# Machine-learning estimates for real and hypothetical materials

Crystal  Symmetry  Case  Theory  Remark  Result
MgGeO3  P-1  Ga_Mg center  ML-HSE06  further charges may be stable  (0/1+) charge transition level above the VBM 4.67 eV
interface of β-(Al0.375Ga0.625)2O3 with β-Al0.5In0.25Ga1.25O3, strained to β-Al0.25Ga1.75O3 (010)  -  -  an ML model of a dielectric-dependent hybrid + SOC  this method failed a lab check  conduction band offset ΔE_c (positive if lower in β-Al0.75Ga1.25O3) -0.58 eV
Si5Au4In  P4/mmm  -  ML-r²SCAN  -  formation energy from the elements 0.10 eV/atom
interface of In0.0625Al0.5625Ga0.375As with ZnSTe (18.75% Te), strained to Ge (110)  -  -  ML-HSE06 + SOC  this method failed a lab check  valence band offset ΔE_v (positive if lower in ZnS0.8125Te0.1875) 0.64 eV
amorphous Al0.21Sb0.09Se0.7  -  -  ML-r2SCAN+D3  a learned potential made the glass  formation energy per atom (ΔE_f) -0.43 eV/atom
YBi3O6 (yttrium bismuth oxide)  R3c  -  ML-r2SCAN, quasi-harmonic to first order  -  mean linear thermal expansion coefficient at room temperature from r2SCAN 8.5 10⁻⁶/K
AlTa/amorphous ZrO2 gate stack  -  -  ML-r²SCAN  a learned potential made the glass; this method failed a lab check  effective work function 3.73 eV
MoN2 (molybdenum nitride)  P6_3/mmc  C_N center  ML-r2SCAN with HSE06 band edges  further charges may be stable  (1-/0) charge transition level above the VBM 0.00 eV